Predictions of a model fitted to DFT for possibly hypothetical materials (not calculations)

La2Au2Zn (space group P4/mbm) by ML-r2SCAN meta-GGA -> cohesive energy per atom 3.97 eV per atom
Cu2Fe2O5 (space group I4_1/amd, No. 141) by ML-r2SCAN meta-GGA -> cohesive energy per atom 4.64 eV per atom
Ba8Ir4O18Y3 (space group Pm-3m, No. 221) by ML-r2SCAN meta-GGA -> K/G 2.24
Al7GaLa4Pt2 (space group R-3m, No. 166) by ML-r2SCAN meta-GGA -> longitudinal sound velocity vL 4.65 km/s
cubic BaMoO3(100)/trigonal Si3N4(10-10) interface by ML-r2SCAN+rVV10 -> shortest interfacial contact distance 1.66 Å
AgAlW2O8 (space group C2/c) by ML-r2SCAN shifted to the HSE06 gap -> direct absorption edge (α = 1 μm⁻¹) 4.21 eV
Ba3O9W2Zn (space group C2, No. 5) by ML-HSE06 hybrid DFT -> birefringence 0.152
CaMnO2 (space group Pmmn) by ML-r2SCAN+U shifted to the HSE06 gap -> estimated absorption onset relative to the band gap 0.589 eV
Na4Se3SO12F4 (space group P21/c) by ML-r2SCAN meta-GGA -> 12 component of the elastic stiffness tensor in Voigt notation 15 GPa
Ag2PSe3 (space group P21/c) by ML-r2SCAN+rVV10 -> estimated SOC-corrected band gap 1.44 eV
Tl4SiSe4 (space group Cc) by ML-r2SCAN+rVV10 -> F_vib including zero-point energy at 50 K 17.5 meV per atom
Al5Ir6Sc (space group Immm, No. 71) by ML-r2SCAN meta-GGA -> cohesive energy per atom 6.47 eV per atom
As3PbSe6Tl (space group P1, No. 1) by ML-r2SCAN meta-GGA -> atomization energy per atom with SOC 2.67 eV per atom
O8P2PuRb3 (space group C2/m, No. 12) by ML-r2SCAN meta-GGA -> energy offset ΔE to the next same-spin valence band 0.089 eV
Ni2Rh2W3 (space group Cmmm, No. 65) by ML-r2SCAN meta-GGA -> atomization energy per atom with SOC 6.10 eV per atom
Ca2GeI6 (space group P-31m, No. 162) by ML-r2SCAN+rVV10 -> F_vib including zero-point energy at 1000 K -560 meV per atom